# Values estimated by a neural network (not simulated directly)

hexagonal MgIr3B2 (P6/mmm) was studied in ML-r2SCAN, where its lateral contraction ratio ν equals 0.287.
an α-Ti3AlC2 (0001)/tetragonal YSi2 (001) junction, fit 2 was studied in ML-r2SCAN+rVV10, where its work function of the film minus that of the substrate equals 0.26 eV.
Within ML-r2SCAN, Ca4Ga7AlO16 (Pm) is found to have a r2SCAN band gap without spin-orbit coupling of 3.73 eV.
Within ML-r2SCAN, cubic ScCuNZn (F-43m) is found to have a θ_Debye of 453 K.
Within ML-r2SCAN, orthorhombic ordered Cs0.8Rb1.2WO4 (Pnnm) is found to have a max. phononic bandgap width of 302 cm-1.
Within ML-r2SCAN+rVV10, triclinic C9H13ClV2O2 (P-1) is found to have a bulk modulus under hydrostatic loading of 13 GPa.
Within ML-r2SCAN+rVV10, monoclinic RbNa2SnSbS5 (Pc) is found to have a hole mass parallel to the c-axis of 2.07 m0.
trigonal Ba3Al2TaO9 (P-3m1) was studied in ML-r2SCAN+U, where its density of states at the Fermi level equals 0.252 per eV per atom.